Approximate values from a learned model for known or invented materials (not calculations)

## monoclinic Na3TeSe5S15 in #5, F_Se
ML-r2SCAN+rVV10 with HSE06 band edges results
remark: further charges may be stable
transition level ε(0/+1) measured from the VBM: 0.47 eV

## sodium(110) on top of yttrium fluoride (001)
ML-r2SCAN+rVV10 with HSE06 band edges results
n-type barrier height: 2.40 eV

## Ca4Si2GePd4 in Cm
ML-r²SCAN results
shear modulus of elasticity: 34.7 GPa

## amorphous Si88Ti12 oxide
ML-HSE results
remark: a learned potential made the glass
predicted Eg including tail states: 5.39 eV

## Fm-3m ThN(100) on Fm-3m Na2O(110)
ML-r2SCAN+rVV10 with HSE06 band edges results
remark: this method failed a lab check
n-type barrier height: 0.02 eV

## orthorhombic GaBa4Si3 in #25
ML-r²SCAN results
B0: 31.8 GPa

## trigonal Zn5Cr5Y2 in #162
ML-r²SCAN results
bare plasma frequency ωpl: 2.13 eV

## Sc4Ni3TeO11 in Imm2, (051) surface
ML-r²SCAN results
surface energy σ: 1.04 J/m^2

## hexagonal ScLi3Si2Se7 in #194
ML-r²SCAN results
remark: without LO-TO splitting
highest-frequency Γ mode without LO–TO splitting: 510 cm⁻¹

## LaMn4AgO11 in C2/m, Ag and Mn on each other's sites, charge: 0
ML-r2SCAN+U results
formation energy of a close antisite pair: 1.90 eV

## NiBeSe2 in I-43d
an ML model of an optimally tuned hybrid with spin-orbit coupling results
predicted VBM–CBM gap: 1.57 eV

## tantalum oxynitride (100) (P21/c)/Ag2GeS3(100) (Cmc21) junction
ML-r2SCAN+rVV10 with HSE06 band edges results
valence band discontinuity ΔEv (positive if higher in TaON): -1.52 eV